These calculated values have been blurred a little, so none is exact

Within approximate HSE06, a nearest-neighbor pair of interstitial O and Ti in place of one Hf atom in HfO2 (Pca21) is found to have a transition level for -3/-4 relative to the VBM of 4.69 eV.